Estimates, from a fitted model

The ML-estimated highest optical phonon frequency of Eu0.2Sm1.8TiMnO6 is 708 cm⁻¹ at ambient temperature. The ML-estimated characteristic Debye temperature of Zr3W2Se2S10 is 248 K at ambient temperature.